Estimates for ideal, clean interfaces

Within surrogate r2SCAN+rVV10, P63/mmc Sr(10-11)/Pna21 MgSiN2(100) (remark: this method failed a lab check: work of separation) is found to have a work of separation of 1.68 J/m².
Within surrogate r2SCAN+rVV10, Fm-3m ScSe(100)/Fm-3m ThGe(100) is found to have a work of separation of 0.94 J/m².
Im-3m Mo(110) on Cmcm VB(010) was studied in surrogate r2SCAN+rVV10, where its work of separation equals 6.09 J/m².
Fm-3m Co2FeSi(111)/Cmcm CaAg(010) was studied in surrogate r2SCAN+rVV10, where its work of separation equals 2.53 J/m².
Cmcm Hf3AlN(001)/P-3m1 MgI2(0001) was studied in surrogate r2SCAN+rVV10 (remark: this method failed a lab check: work of separation), where its work of separation equals 0.46 J/m².
Within surrogate r2SCAN+rVV10, Pnma SrH2(001)/R-3m Sb2Te3(0001) is found to have a work of separation of 0.36 J/m².
P4/mmm FePt(001)/Immm LiC(101) was studied in surrogate r2SCAN+rVV10 (remark: this method failed a lab check: work of separation), where its work of separation equals 2.6 J/m².
Fd-3m HfW2(111)/Aea2 Si2CN4(100) was studied in surrogate r2SCAN+rVV10 (remark: this method failed a lab check: work of separation), where its work of separation equals 2.76 J/m².
Within surrogate r2SCAN+rVV10, Pb(111)/MoO3(100) (molybdite structure) (remark: this method failed a lab check: a work of adhesion's change between two substrates) is found to have a work of separation of 0.67 J/m².
P42/nmc ZrO2(001)/P42/mcm AgTaF6(001) was studied in surrogate r2SCAN+rVV10, where its work of separation equals 0.74 J/m².
Pm-3m Sr3SnO(110)/P4/nmm SnO(001) was studied in surrogate r2SCAN+rVV10 (remark: this method failed a lab check: work of separation), where its work of separation equals 0.49 J/m².
Within surrogate r2SCAN+rVV10, P63/mmc Ti2GaN(0001) on Fd-3m C(111) (remark: this method failed a lab check: work of separation) is found to have a work of separation of 7.08 J/m².
Within surrogate r2SCAN+rVV10, P42/mnm TaO2(100)/Cmcm TiSi2(010) is found to have a work of separation of 1.75 J/m².
Pnma SrTa2O6(100)/P21/c Ca3WO6(010) was studied in surrogate r2SCAN+rVV10, where its work of separation equals 2.46 J/m².
P63/mmc Tl(0001) on Pm-3m MgAg(111) was studied in surrogate r2SCAN+rVV10, where its work of separation equals 1.35 J/m².
Within surrogate r2SCAN+rVV10, Fm-3m KCl(110)/R-3m RbNdS2(10-14) is found to have a work of separation of 0.36 J/m².